LiPbP3O9 (space group P-1, no. 2) was studied in ML-r²SCAN, where its predicted minimum vertical gap between the valence and conduction bands equals 5.40 eV.